Surrogate-model predictions

crystal; symmetry; system; functional; result
Si2N2O; Cmc21, no. 36; pair made of N on the O site and Mg substituting for Si (NO–MgSi); surrogate HSE06; E_b (Mg_Si (q = -2) + N_O (q = 0) ⇌ (Mg_Si-N_O) (q = -2), energy cost of separating the pair) -0.07 eV
zinc-blende InP; F-43m, no. 216; pair made of Y substituting for In and Al substituting for In (YIn–AlIn); estimated HSE06; E_b (E_F at midgap, energy cost of separating the pair) 0 eV